Machine-learning estimates, not calculations

According to surrogate r2SCAN+rVV10, cubic TiC(100)/orthorhombic RbO(001) (remark: this method failed a lab check: work of separation) has a work of separation (WoS) of 0.33 J/m2.
According to surrogate r2SCAN+rVV10, rhombohedral TlBiTe2(0001)/orthorhombic RuSb2(110) has a work of separation (WoS) of 0.49 J/m2.
At the surrogate r2SCAN+rVV10 level, P21/m MoTe2(001) on I4/m Nb5Se4(100) shows a work of separation (WoS) of 0.2 J/m2.
According to surrogate r2SCAN+rVV10, bct In(001)/orthorhombic ZrPtGe(101) has a work of separation (WoS) of 2.1 J/m2.
At the surrogate r2SCAN+rVV10 level, Pm-3m PrMg(100) on Fm-3m LuS(100) shows a work of separation (WoS) of 1.85 J/m2.
At the surrogate r2SCAN+rVV10 level, Pd(001) on Mg-ended KMgF3(001) (cubic perovskite structure) (remark: this method failed a lab check: a work of adhesion's change between two substrates) shows an interfacial cleavage energy of 0.61 J/m2.
At the surrogate r2SCAN+rVV10 level, hexagonal Zr5Si3(0001)/hexagonal YSi2(11-20) shows a work of separation (WoS) of 2.84 J/m2.
According to surrogate r2SCAN+rVV10, TiSi2(010) [Cmcm]/hexagonal AuSn(10-10) has a work of separation (WoS) of 2.18 J/m2.
According to surrogate r2SCAN+rVV10, P63/mmc Cd(0001) on R-3c Ni3C(10-14) has a work of separation (WoS) of 2.88 J/m2.
According to surrogate r2SCAN+rVV10, γ-KNO3(11-20)/orthorhombic AlTaO4(001) has a work of separation (WoS) of 0.4 J/m2.
According to surrogate r2SCAN+rVV10, I4/mmm WSi2(101) on Im-3m Fe(100) has a work of separation (WoS) of 4.29 J/m2.
According to surrogate r2SCAN+rVV10, cubic TiN(100)/orthorhombic FeAl3Si2(001) has a work of separation (WoS) of 2.14 J/m2.